# Surrogate-model predictions for materials that may not exist (not calculations)

| crystal | space group | case | functional | remark | result |
|---|---|---|---|---|---|
| LiGaO2 | R-3m | interstitial H | ML-HSE | further charges may be stable | transition level above valence band (+1/0) 5.00 eV |
| AuCuTl₂Cl₆ | I4/mmm | - | ML-r2SCAN+rVV10 | - | predicted band gap 0.25 eV |
| Na2LiP | P63/mmc | (10-11) surface | ML-r2SCAN+rVV10 | - | ionization energy 2.53 eV |
| In₂Pd₂Mg₃ | Pm | - | ML-r²SCAN | - | bulk modulus 73 GPa |
| Ti₂GaLiO₆ | C2/m | (311̄) surface, from the bulk band edges | ML-HSE | - | ionization energy 8.19 eV |
| N₂H₈OsCl₆ | Fm3̄m | - | ML-r2SCAN+rVV10 | - | formation energy -0.70 eV/atom |
| Sc₅Sn₃ contact to ZnO(0001) | - | - | ML-r²SCAN | - | interface energy -4.59 J/m² |
| spinel MgSc₂S₄(100) with a rhombohedral B(112̄0) overlayer | - | - | ML-r2SCAN+rVV10 | this method failed a lab check | work of separation 1.86 J/m² |
| R-3c IrF3(11-20) on I-42m Zr3GeO8(001) | - | - | ML-r2SCAN+rVV10 with HSE06 band edges | - | valence offset (film less substrate) 2.10 eV |
| CuAgCa | C2/m | neutral Ca vacancy, Ca-rich | ML-r²SCAN | - | formation energy 2.25 eV |
| CaLaGe3 | Fmmm | - | ML-r²SCAN | - | shear modulus 31.3 GPa |
| TaK₃Te₂S₂ | Fmm2 | H at an interstitial site | ML-HSE | further charges may be stable | transition level above valence band (0/-1) 1.59 eV |
| Sn₃Bi₂Se₃ | R3̄ | - | ML-r2SCAN+rVV10 | - | plasma frequency 1.06 eV |
| hexagonal CdS(112̄0) with a cubic LiBr(110) overlayer | - | - | ML-r2SCAN+rVV10 with HSE06 band edges | - | valence offset (film less substrate) -0.80 eV |
| Sn₂Ca₆NSe | Fm3̄m | - | ML-r2SCAN+rVV10 | - | bulk modulus 48.6 GPa |
| Pt₇Ni₆ZnCa₃ | P6₃/m | - | ML-r²SCAN | - | predicted band gap 0.00 eV |
| AuBe2BS4 | Pmn21 | - | ML-GGA-PBEsol | - | electronic permittivity 7.28 |
| monolayer GeSe on As(01-12) | - | - | ML-r2SCAN+rVV10 with HSE06 band edges | this method failed a lab check | electron barrier 1.17 eV |
| Ru₂GdGe₂ | I4/mmm | - | ML-GGA-PBEsol | - | phonon-limited resistivity at 300 K 20.2 μΩ cm |
| Co₂SrF₆ | P3̄1m | - | ML-r2SCAN+U and HSE06 | - | static dielectric constant 6.29 |
| RhY₆N₄ | I4/mmm | - | ML-r²SCAN | - | phonon-limited resistivity at 300 K 26.6 μΩ cm |
| Ba7Nb4GeO20 | P3m1 | - | ML-r²SCAN | - | mean electron effective mass 3.7 m_e |
| interface between CuPd(110) and Hf-terminated SrHfO₃(101) | - | - | ML-r2SCAN+rVV10 with HSE06 band edges | - | electron barrier 3.05 eV |
| interface between Cu(111) and B-terminated HfB₂(0001) | - | - | ML-r2SCAN+rVV10 | this method failed a lab check | work of separation 4.08 J/m² |